Calculated results with some random noise added

## β-Ga2O3 (C2/m), In on Ga's site next to In on Ga's site
approximate HSE06 results
association energy for In_{Ga}^0 + In_{Ga}^0 → (In_{Ga}–In_{Ga})^0 (> 0 is attractive): 0.34 eV

## monoclinic zirconia (P2_1/c), defect pair of substitutional Sr on the Zr site and substitutional Ta on the Zr site
approximate HSE06 results
association energy for Sr_{Zr}^-2 + Ta_{Zr}^+1 → (Sr_{Zr}–Ta_{Zr})^-1 (> 0 is attractive): 0.69 eV

## β-silicon nitride (P6_3/m), defect pair of substitutional Al on the Si site and a Si-on-N antisite
approximate HSE06 results
association energy for neutral pair from neutral constituents (> 0 is attractive): 3.15 eV

## low quartz (silica), defect pair of substitutional N on the O site and substitutional Sn on the Si site
approximate HSE06 results
remark: the host may rearrange around N_O–Sn_Si(+2)
association energy for N_{O}^+1 + Sn_{Si}^0 + h⁺ → (N_{O}–Sn_{Si})^+2 (> 0 is attractive): 0.91 eV

## monoclinic hafnium oxide (P2_1/c), defect pair of substitutional Sn on the Hf site and an O interstitial
approximate HSE06 results
association energy for Sn_{Hf}^0 + O_{i}^0 → (Sn_{Hf}–O_{i})^0 (> 0 is attractive): 0.58 eV

## diamond-cubic Ge (Fd-3m), Bi on Ge's site next to a vacancy of Ge
approximate HSE06 results
association energy for EF = Ev + Eg/2 (> 0 is attractive): 1.64 eV

## HfZrO4 (Pc), Al on Hf's site next to Ta on Hf's site, an ordered alloy
approximate HSE06 results
association energy for Al_{Hf}^-1 + Ta_{Hf}^0 → (Al_{Hf}–Ta_{Hf})^-1 (> 0 is attractive): -0.38 eV

## wurtzite gallium nitride, defect pair of substitutional Al on the Ga site and a H interstitial defect
approximate HSE06 results
association energy for Al_{Ga}^0 + H_{i}^+1 → (Al_{Ga}–H_{i})^+1 (> 0 is attractive): 0.02 eV

## c-silicon, defect pair of a substitutional S impurity and a substitutional Zn impurity
approximate HSE06 results
association energy for S_{Si}^+2 + Zn_{Si}^-1 → (S_{Si}–Zn_{Si})^+1 (> 0 is attractive): 2.16 eV

## hafnon (hafnium silicate), defect pair of substitutional P on the Si site and a Si-on-Hf antisite
approximate HSE06 results
remark: P_Si–Si_Hf(-4) may not be converged; the host may rearrange around P_Si–Si_Hf(-4)
association energy for P_{Si}^-2 + Si_{Hf}^-2 → (P_{Si}–Si_{Hf})^-4 (> 0 is attractive): 1.21 eV

## 4H-SiC (P63mc), Cl on C's site next to Ti on Si's site
approximate HSE06 results
association energy for EF = Ev + Eg/2 (> 0 is attractive): 1.17 eV

## monoclinic InGaZnO4 (IGZO) (P2/m), defect pair of a missing In atom and a H interstitial defect, ordered alloy phase
approximate HSE06 results
remark: the host may rearrange around v_In–H_i(+1); the host may rearrange around v_In(0)
association energy for V_{In}^0 + H_{i}^+1 → (V_{In}–H_{i})^+1 (> 0 is attractive): 1.77 eV

## fluorite calcium fluoride, defect pair of substitutional Na on the Ca site and a H interstitial defect
approximate HSE06 results
association energy for Na_{Ca}^-1 + H_{i}^+1 → (Na_{Ca}–H_{i})^0 (> 0 is attractive): 1.1 eV

## cubic diamond (carbon), defect pair of a substitutional Al impurity and a substitutional Mg impurity
approximate HSE06 results
association energy for p-type limit, EF = Ev (> 0 is attractive): 3.83 eV

## anatase titanium dioxide, defect pair of substitutional F on the O site and substitutional Y on the Ti site
approximate HSE06 results
association energy for neutral pair from neutral constituents (> 0 is attractive): 3.02 eV

## 2H-MoS2 (P63/mmc), F on S's site next to Se on S's site
approximate HSE06 results
remark: F_S–Se_S(-1) has its parts in two layers
association energy for n-type limit, EF = Ec (> 0 is attractive): -0.12 eV

## zinc-blende GaP (F-43m), O on P's site next to a vacancy of P
approximate HSE06 results
remark: the host may rearrange around O_P–v_P(0); O_P–v_P can rearrange into a lower defect; v_P can rearrange into a lower defect
association energy for O_{P}^+1 + V_{P}^-1 → (O_{P}–V_{P})^0 (> 0 is attractive): 1.32 eV

## zinc-blende GaAs (F-43m), As on Ga's site next to Be on Ga's site
approximate HSE06 results
association energy for p-type limit, EF = Ev (> 0 is attractive): 0.57 eV

## wurtzite zinc oxide (P6_3mc), defect pair of a missing O atom and a missing Zn atom
approximate HSE06 results
association energy for p-type limit, EF = Ev (> 0 is attractive): 0.73 eV

## Cu2O (Pn-3m), N on O's site next to N on O's site
approximate HSE06 results
association energy for N_{O}^-1 + N_{O}^-1 → (N_{O}–N_{O})^-2 (> 0 is attractive): -0.4 eV

## 2H-tungsten diselenide, defect pair of substitutional O on the Se site and a missing W atom
approximate HSE06 results
association energy for O_{Se}^0 + V_{W}^0 → (O_{Se}–V_{W})^0 (> 0 is attractive): 0.64 eV

## alpha-Al2O3 (R-3c), Ca on Al's site next to Ca on Al's site
approximate HSE06 results
association energy for Ca_{Al}^0 + Ca_{Al}^0 → (Ca_{Al}–Ca_{Al})^0 (> 0 is attractive): 0.59 eV

## bixbyite indium oxide, defect pair of substitutional C on the O site and substitutional W on the In site
approximate HSE06 results
remark: C_O–W_In(+6) has rearranged away from the named sites; the host may rearrange around C_O–W_In(+6); C_O–W_In(+6) may not be converged; the host may rearrange around C_O(+4); a level of C_O–W_In may be missing
association energy for C_{O}^+4 + W_{In}^+3 + e⁻ → (C_{O}–W_{In})^+6 (> 0 is attractive): -2.41 eV

## rhombohedral LaAlO3 (R-3c), Sr on La's site next to interstitial H
approximate HSE06 results
association energy for Sr_{La}^0 + H_{i}^+1 → (Sr_{La}–H_{i})^+1 (> 0 is attractive): 0.6 eV

## w-aluminum nitride, defect pair of substitutional Sc on the Al site and a missing N atom
approximate HSE06 results
association energy for Sc_{Al}^0 + V_{N}^-2 → (Sc_{Al}–V_{N})^-2 (> 0 is attractive): 1.65 eV

## alpha-quartz GeO2 (P3121), Si on Ge's site next to a vacancy of Ge
approximate HSE06 results
remark: Si_Ge–v_Ge(0) has rearranged away from the named sites; the host may rearrange around Si_Ge–v_Ge(0); Si_Ge–v_Ge can rearrange into a lower defect; v_Ge can rearrange into a lower defect
association energy for neutral pair from neutral constituents (> 0 is attractive): 0.23 eV

## cubic Y2O3 (Ia-3), Ge on Y's site next to Ge on Y's site
approximate HSE06 results
association energy for Ge_{Y}^-1 + Ge_{Y}^+1 → (Ge_{Y}–Ge_{Y})^0 (> 0 is attractive): 0.9 eV